# Estimates from a network trained on simulations for materials that may not exist (not simulated directly)

With ML-r²SCAN, we obtain for RbNa$_{4}$AlO$_{4}$ [P2$_{1}$/c] an elastic constant (C13) of 36 GPa. With ML-r²SCAN+rVV10, we obtain for C$_{17}$Na$_{11}$LaO$_{11}$ [P$\bar{1}$] an elastic constant (C13) of 31 GPa.